Machine-learning estimates, not calculations

At the ML-estimated r²SCAN+rVV10 level, P4/mbm YB4(100) on P-3m1 TiSe2(0001) shows an ideal work of separation of 1.28 J/m2.

At the ML-estimated r²SCAN+rVV10 level, hexagonal close-packed Lu(10-10) deposited on tetragonal TiAl(110) shows an ideal work of separation of 2.72 J/m2.

According to ML-estimated r²SCAN+rVV10, WC-type ZrTe(10-10) deposited on α-W(110) has an ideal work of separation of 1.83 J/m2.

According to ML-estimated r²SCAN+rVV10, orthorhombic Mo2C(101) deposited on PuBr3-type DyCl3(001) (remark: this method failed a lab check: work of separation) has an ideal work of separation of 1.04 J/m2.

According to ML-estimated r²SCAN+rVV10, the Co(0001)–V-terminated V3Si(001) interface (remark: this method has passed no lab check, and failed one on pairs that react) has an ideal work of separation of 4.14 J/m2.

According to ML-estimated r²SCAN+rVV10, hexagonal AuSn(10-10) deposited on orthorhombic Pd3Te2(021) has an ideal work of separation of 1.74 J/m2.

According to ML-estimated r²SCAN+rVV10, cubic V3Si(100) deposited on tetragonal ThOTe(001) (remark: this method failed a lab check: work of separation) has an ideal work of separation of 1.17 J/m2.

At the ML-estimated r²SCAN+rVV10 level, the Pt(001)–LaGaO3(100) interface (remark: this method failed a lab check: a work of adhesion's change between two substrates) shows an ideal work of separation of 1.8 J/m2.